SrCa3Hg2I4O4 (space group C2/m) | ML-r²SCAN+rVV10 | bulk modulus B: 30.6 GPa
In0.125Al0.875N/Al0.5625Ga0.4375N on GaN(10−10) | ML-HSE06+SOC (remark: this method failed a lab check) | conduction band lineup (second layer measured from the first layer): 0.05 eV
Ag5Au2 (space group #182), (11-22) slab | ML-r²SCAN | work function Φ: 4.49 eV
NdVO3 (space group #11) | ML-r²SCAN+U | direction-averaged coefficient of linear thermal expansion (CLTE) at 300 K: 8.3 10⁻⁶/K